Estimates, from a fitted model

# ML-estimated band-gap energy [electron-volts]; ML-estimated Debye temperature [kelvin]
I41/amd Sc0.9VFe0.1O4: 2.84, 498
NbSb3Se4: 0.72, 206
Sn9Cl2O8F16: 3.89, 285
Sn0.97In0.03S: 1.09, 219
MgSiLi2: 0.96, 566
Ag2Zr(AsO3)2: 2.96, 290
Sn0.75Ge2.25N4: 2.53, 555
KZn2BI2O3: 5.39, 193
Au2Se3.68S0.32O11: 2.97, 199
Pc Ga4SnS6.8Se0.2: 3.11, 264
InZn2Te4: 1.56, 192
Pb3AsSe4I: 1.20, 147
LiGd0.5Ce0.5Se2: 1.89, 243
AgBiO2: 2.15, 192
TlGaS1.6Se0.4: 2.53, 180
Na6SrTe4: 2.71, 206
Ga1.81Cu0.5S2.19: 2.36, 330
TaCoSe2: 0.24, 217
MgCr2FeRh2S8: 0.77, 350
Ga2Mn0.69Se4Zn0.31: 2.47, 236
Ca1.51Eu0.001MgSi1.489O6: 7.03, 582
K2Ru0.06Os0.94Br6: 1.73, 123
Zn0.8Hg0.2P0.06S: 2.54, 283
Y1.1Cu0.99Se2.01: 1.81, 238